Estimates for ideal, clean interfaces

| formula | theory | remark | result |
|---|---|---|---|
| Pm-3m HfRu(110) on Fm-3m Pb(100) | estimated r2SCAN+rVV10 | - | separation work 2.1 J/m² |
| CuZn(110) on LaGaO3(100) (orthorhombic perovskite structure) | estimated r2SCAN+rVV10 | this method failed a lab check: a work of adhesion's change between two substrates | ideal work of separation (W_sep) 1.11 J/m² |
| hexagonal Ti(0001) on top of tetragonal NiF2(101) | estimated r2SCAN+rVV10 | this method failed a lab check: work of separation | separation work 1.91 J/m² |
| CsCl-type ThTe(110) on top of AlB2-type YSi2(10-11) | estimated r2SCAN+rVV10 | - | separation work 1.75 J/m² |